Estimates for ideal, clean interfaces

1. orthorhombic Si$_2$N$_2$O(110)/trigonal CaMg$_2$Bi$_2$(0001): surrogate r²SCAN+rVV10 work of interfacial separation 1.32 J/m2
2. P-4m2 AlInP2(100) [zincblende (110)] on R3m MoS2(0001): surrogate r²SCAN+rVV10 work of interfacial separation 0.28 J/m2
3. cubic LaPb$_3$(100)/cubic GeTe(100): surrogate r²SCAN+rVV10 (remark: this method failed a lab check: work of separation) work of interfacial separation 1.09 J/m2
4. B2 YAg(110)/orthorhombic antiperovskite Ba$_3$GeO(010): surrogate r²SCAN+rVV10 (remark: this method failed a lab check: work of separation) work of interfacial separation 1.04 J/m2